Source of all values: a machine-learned model estimating the named method's output, not calculations or measurements. Some random noise has been added.

Note that the ML-predicted r2SCAN dopant segregation energy for the Ti_i defect at the interface between Ni2Ge (Co2Si type) and Ge(110) (remark: an idealized interface) is -2.65 eV.
Entry for one Sb atom in place of a host Si atom at the amorphous Hf2La2O7/Si(001) interface (remark: an idealized interface; a learned potential made the glass): ML-predicted r2SCAN minimum segregation energy (interface minus semiconductor interior, at the most favourable site) = -0.32 eV.
In the case of substitutional Sb on the Si site placed at the Ir2Si-on-Si(111) interface (remark: an idealized interface), the interface segregation energy from ML-predicted r2SCAN is about -1.20 eV.
Note on S on the Si sublattice at the Si(001) face beneath a layer of amorphous Zr0.9Y0.1O1.95 (remark: an idealized interface; a learned potential made the glass): segregation energy (minimum dopant energy over interface sites minus its energy within the semiconductor) with ML-predicted r2SCAN is about -0.72 eV.
The ML-predicted r2SCAN prediction for the interfacial segregation energy (energy at the preferred interface site, taking the semiconductor interior as zero) of substitutional Zn on the Si site at the interface of ErSi on Si(110) (remark: an idealized interface) is -2.15 eV.
Note on C at a site normally held by Ge at an interface site in the Ru/Ge(110) stack (remark: an idealized interface): interface segregation energy with ML-predicted r2SCAN is about -1.0 eV.
For a single Li interstitial located at the Ge(001)/amorphous Ga2O3 boundary (remark: an idealized interface; a learned potential made the glass), the dopant segregation energy expected from ML-predicted r2SCAN is -2.7 eV.
With the ML-predicted r2SCAN functional, the segregation energy (best interface site versus semiconductor bulk, negative values favour pile-up) for the ScGa/SiGe(110) interface with Hf at an interstitial site (remark: an idealized interface) works out to -2.42 eV.
For reference, the ML-predicted r2SCAN interfacial segregation energy for the ScNi5 (relaxed from COD 1523295)/SiGe(110) heterointerface hosting an interstitial Ti atom (remark: an idealized interface) is -2.72 eV.
For the interfacial segregation energy for a single Ge atom replacing Si sitting between the Hf3Si2 film and the Si(001) surface (remark: an idealized interface), the ML-predicted r2SCAN value is 0.2 eV.
